Surrogate-model predictions

ML-estimated HSE06 predicts that a pair made of germanium substituting for gallium and manganese substituting for gallium in wurtzite gallium nitride has a binding energy (positive if they attract) (Ge_Ga(+1) + Mn_Ga(-1) → Ge_Ga–Mn_Ga(0)) of 0.52 eV.
ML-estimated HSE06 gives S on O's site next to a vacancy of O in rutile SnO2 in P42/mnm a binding energy (positive if they attract) (between neutral defects) of 0.32 eV.
ML-HSE06 predicts that a pair made of chlorine substituting for arsenic and a copper interstitial in ZB gallium arsenide has a binding energy (positive if they attract) (Fermi level at the valence band's top) of -0.44 eV.
estimated HSE06 predicts that a pair made of magnesium substituting for aluminum and niobium substituting for aluminum in alpha-alumina in R-3c has a binding energy (positive if they attract) (between neutral defects) of 4.94 eV.
ML-predicted HSE06 predicts that a pair made of aluminum substituting for indium and calcium substituting for gallium in InGaZnO4 (IGZO) in P2/m (ordered alloy phase) has a binding energy (positive if they attract) (Fermi level at the valence band's top) of 0.4 eV.
surrogate HSE06 gives I on O's site next to Mn on Sr's site in tetragonal SrTiO3 in I4/mcm a binding energy (positive if they attract) (between neutral defects) of 1.12 eV.
ML-estimated HSE06 predicts that a pair made of bismuth substituting for carbon and silicon on the carbon site in 4H-silicon carbide has a binding energy (positive if they attract) (Bi_C(+1) + Si_C(0) → Bi_C–Si_C(+1)) of -0.01 eV.
estimated HSE06 gives Be on Zr's site next to interstitial C in monoclinic ZrO2 in P21/c a binding energy (positive if they attract) (Be_Zr(-2) + C_i(+2) → Be_Zr–C_i(0)) of 3.43 eV.
ML-HSE06 predicts that a pair made of a lithium interstitial and a native oxygen interstitial in A-type lanthanum oxide has a binding energy (positive if they attract) (between neutral defects) of 2.5 eV.
ML-predicted HSE06 gives Cu on Hf's site next to F on O's site in monoclinic HfO2 in P21/c a binding energy (positive if they attract) (Cu_Hf(0) + F_O(+1) → Cu_Hf–F_O(+1)) of 0.51 eV.
ML-predicted HSE06 gives a pair made of iron substituting for aluminum and a vacancy on the nitrogen sublattice in wurtzite aluminum nitride in P63mc a binding energy (positive if they attract) (between neutral defects) of 2.61 eV.
ML-HSE06 gives Si on Ga's site next to Ta on Ga's site in β-Ga2O3 in C2/m a binding energy (positive if they attract) (between neutral defects) of 0.02 eV.
ML-estimated HSE06 gives a pair made of barium substituting for yttrium and sulfur substituting for oxygen in cubic yttrium oxide in Ia-3 a binding energy (positive if they attract) (Ba_Y(-1) + S_O(0) → Ba_Y–S_O(-1)) of 0.28 eV.
estimated HSE06 gives a pair made of lanthanum substituting for zirconium and sodium substituting for hafnium in ordered Hf0.5Zr0.5O2 in Pc (ordered alloy phase) a binding energy (positive if they attract) (La_Zr(0) + Na_Hf(+1) → La_Zr–Na_Hf(+1)) of 0.82 eV.
surrogate HSE06 predicts that a pair made of chlorine substituting for nitrogen and a vacancy on the silicon sublattice in sinoite (disilicon dinitride oxide) has a binding energy (positive if they attract) (between neutral defects) of 7.62 eV.
estimated HSE06 gives a pair made of substitutional beryllium and a chlorine interstitial in diamond-cubic germanium a binding energy (positive if they attract) (between neutral defects) of 1.84 eV.
estimated HSE06 predicts that a pair made of substitutional tin and a vanadium interstitial in diamond (carbon) has a binding energy (positive if they attract) (Sn_C(0) + vanadium_i(-1) → Sn_C–vanadium_i(-1)) of 1.87 eV.
estimated HSE06 predicts that a pair made of tantalum substituting for beryllium and a vacancy on the oxygen sublattice in wurtzite beryllium oxide has a binding energy (positive if they attract) (Fermi level at mid-gap) of 2.28 eV.
ML-HSE06 predicts that a pair made of hafnium substituting for silicon and a vacancy on the silicon sublattice in β-silicon nitride has a binding energy (positive if they attract) (Hf_Si(0) + v_Si(-3) → Hf_Si–v_Si(-3)) of 1.29 eV.
ML-estimated HSE06 gives a vacancy of B next to interstitial Na in cubic BAs in F-43m a binding energy (positive if they attract) (between neutral defects) of 2.48 eV.
surrogate HSE06 predicts that a pair made of barium substituting for scandium and a hydrogen interstitial in cubic scandium oxide in Ia-3 has a binding energy (positive if they attract) (between neutral defects) of 4.79 eV.
ML-predicted HSE06 gives a pair made of iron substituting for magnesium and a potassium interstitial in MgO (magnesium oxide) in Fm-3m a binding energy (positive if they attract) (Fe_Mg(+2) + K_i(+1) → Fe_Mg–K_i(+3)) of -0.75 eV.
ML-estimated HSE06 predicts that a pair made of gallium substituting for oxygen and tungsten substituting for zirconium in ZrSiO4 (zirconium silicate) in I41/amd has a binding energy (positive if they attract) (Ga_O(-1) + W_Zr(0) → Ga_O–W_Zr(-1)) of 1.53 eV.
surrogate HSE06 gives a pair made of a chromium interstitial and a vanadium interstitial in zinc-blende aluminum arsenide in F-43m a binding energy (positive if they attract) (Cr_i(0) + vanadium_i(0) → Cr_i–vanadium_i(0)) of 0.82 eV.
estimated HSE06 predicts that a pair made of germanium substituting for indium and germanium substituting for indium in bixbyite indium oxide in Ia-3 has a binding energy (positive if they attract) (Ge_In(+1) + Ge_In(+1) → Ge_In–Ge_In(+2)) of -0.3 eV.
surrogate HSE06 gives a pair made of antimony substituting for silicon and a hydrogen interstitial in zinc-blende Si0.5Ge0.5 in F-43m (ordered alloy phase) a binding energy (positive if they attract) (Sb_Si(+1) + H_i(+1) → Sb_Si–H_i(+2)) of -0.32 eV.
ML-estimated HSE06 predicts that a pair made of carbon substituting for phosphorus and a chlorine interstitial in zinc-blende indium phosphide has a binding energy (positive if they attract) (C_P(-1) + Cl_i(+1) → C_P–Cl_i(0)) of 1.05 eV.
estimated HSE06 predicts that a pair made of fluorine substituting for tellurium and titanium substituting for cadmium in zinc-blende cadmium telluride has a binding energy (positive if they attract) (F_Te(+1) + Ti_Cd(+2) → F_Te–Ti_Cd(+3)) of -0.34 eV.
estimated HSE06 predicts that a pair made of copper substituting for zinc and fluorine substituting for tellurium in cubic zinc telluride has a binding energy (positive if they attract) (between neutral defects) of 2.19 eV.
ML-estimated HSE06 predicts that a pair made of carbon substituting for selenium and niobium substituting for tungsten in 2H-tungsten diselenide has a binding energy (positive if they attract) (Fermi level at the valence band's top) of -0.04 eV.
ML-predicted HSE06 gives a pair made of copper substituting for silicon and a potassium interstitial in alpha-quartz silica a binding energy (positive if they attract) (Cu_Si(-2) + K_i(+1) → Cu_Si–K_i(-1)) of 3 eV.
ML-estimated HSE06 gives Si on Ca's site next to interstitial K in CaF2 in Fm-3m a binding energy (positive if they attract) (Si_Ca(-2) + K_i(+1) → Si_Ca–K_i(-1)) of 1.86 eV.